Estimates, from a fitted model

Columns: ML-estimated average volume per atom [Å³/atom]; ML-estimated formation enthalpy [eV per atom]; ML-estimated shear modulus [GPa]; ML-estimated incompressibility [GPa]
Rb2VO3F is 18.8, -2.56, 13.8, 31
BaPrAgS<sub>3</sub> is 25, -1.87, 28.4, 53
DyMg<sub>6</sub>Ge<sub>6</sub> is 20, -0.35, 38.1, 62
Al<sub>4</sub>CuI<sub>6</sub> is 35, -0.57, 8.0, 16
Mn3Ga2NiO is 13.0, -0.66, 54, 100
NdSbH<sub>9</sub>C<sub>3</sub>Cl<sub>3</sub> is 14.6, -0.54, 6.4, 14
DySe is 23, -2.08, 36.1, 80
SiCI<sub>3</sub>F<sub>3</sub> is 29, -1.23, 4.29, 8.0
Ca2O is 25, -2.14, 16.6, 41
TbCoP2 is 16.3, -1.11, 78, 120
PtN<sub>3</sub>F<sub>7</sub> is 15.2, -0.89, 5.9, 10
V5Co3 is 12.5, -0.16, 78, 210
Cm Sr<sub>4</sub>PrB<sub>3</sub>O<sub>10</sub> is 14.0, -3.22, 37.4, 90
H4MnPNO4 is 9.5, -1.51, 22.0, 40
CaTbCuBi2As is 25, -0.77, 27.3, 56
RbSn<sub>3</sub>Ir<sub>2</sub> is 25, -0.31, 30.5, 66
SmH<sub>2</sub>O<sub>2</sub>F is 10.2, -2.65, 35.8, 77
ScH<sub>4</sub>N<sub>2</sub> is 9.4, -0.67, 21.5, 30
K<sub>2</sub>PrO<sub>3</sub> is 18.6, -2.50, 25.6, 55
Cr<sub>2</sub>AsSe<sub>2</sub>I<sub>3</sub>F<sub>8</sub> is 22, -1.67, 10.0, 17
R-3c Ba3B2O6 is 15.9, -3.08, 15.5, 60
RbAsO<sub>2</sub>F<sub>2</sub> is 17.0, -2.15, 12.2, 23
SnHgBiTe<sub>4</sub> is 32, -0.22, 16.5, 32
SrHgGeS<sub>4</sub> is 25, -0.99, 19.5, 41